A machine-learned model estimated all of the following values to approximate the stated functional; they are not calculations or measurements. Some random noise has been added.

In the case of the Mg-on-Si substitution at the interface of Hf5Ge3 (Mn5Si3 type) on SiGe(110) (remark: an idealized interface), the segregation energy (best interface site versus semiconductor bulk, negative values favour pile-up) from ML-predicted r2SCAN is about -1.9 eV.
According to ML-predicted r2SCAN+rVV10, the work of separation (relaxed separated slabs minus the joined interface, per unit area, with the impurity on its preferred side) for Al(001)/LiF(001) (rock salt structure) with an amount of F equivalent to 3/4 ML between film and substrate (remark: this method failed a lab check: a work of adhesion's change between two substrates) equals 0.40 J/m2.
Using ML-predicted r2SCAN, we find that the segregation energy (final minus initial energy as the dopant leaves the semiconductor interior for the best interface site) for an interface between La (fcc) and Si(110) containing a single Al atom replacing Si (remark: an idealized interface) is about -1.04 eV.
As for the Pd(001)/Al2O3(11-20) (corundum structure) interface after the addition of 0.56 ML of O (remark: not checked against measurements), the interfacial work of separation (both surfaces relaxed, impurity retained by the one that binds it more strongly) with ML-predicted r2SCAN comes out at 1.5 J/m².
Based on ML-predicted r2SCAN+rVV10, the work of separation (relaxed, with the impurity staying on whichever surface gives the lower energy) for Os(0001) on fluorite-type CaF2(111) with Cl at a coverage of 1/2 ML where the two meet (remark: this method failed a lab check: a work of adhesion's change between two substrates) is estimated at 0.44 J/m2.
The work of separation (relaxed separated slabs minus the joined interface, per unit area, with the impurity on its preferred side) for a film of Sn(100) on SnO(001) (litharge structure) with a sheet density of 7.0e14 F atoms per cm² at the interface (remark: not checked against measurements), according to ML-predicted r2SCAN, is 0.28 J/m2.
The ML-predicted HSE06 number for the binding energy (energy released when two neutral defects form a neutral pair) of an extra Na atom between lattice sites and Hf at a site normally held by Si side by side in β-Si3N4 is 1.1 eV.
For a defect pair in SiGe, ordered as zinc blende (the real alloy is random) with one Mn atom in place of a host Ge atom next to a single Au interstitial (remark: all defects neutral), the pair binding energy expected from ML-predicted HSE06 is 1.2 eV.
For reference, the ML-predicted HSE06 binding energy (energy released when two neutral defects form a neutral pair) for a complex of interstitial Hf and the Sb_S substitutional defect at nearest-neighbour separation in bulk 2H-WS2 is about 0.57 eV.
Checked the ML-predicted HSE06 binding energy of the added interstitial for germanium containing Ni at an interstitial site attached to a vacancy decorated with three B on adjacent substitutional sites (remark: all defects neutral) and got about 2.2 eV.
If ML-predicted HSE06 is used for an interstitial Ta atom paired with a single H interstitial at nearest-neighbour distance in GaAs (F-43m), the resulting neutral-pair binding energy is 2.0 eV.
For the segregation energy (dopant energy at the best interface site minus that inside the semiconductor) for Sn on the Si sublattice at the junction of ZrCr2 and Si(001) (remark: an idealized interface), the ML-predicted r2SCAN value is -0.18 eV.
